crystal	case	functional	remark	result
Fm-3m PaN(100) on R-3m Ca2AsI(0001)	-	ML-r²SCAN+rVV10	this method failed a lab check	work of separation 0.46 J/m²
columbite MgNb<sub>2</sub>O<sub>6</sub>	H interstitial	ML-r²SCAN with HSE06 band edges	further charges may be stable	transition level above valence band (+1/0) 4.17 eV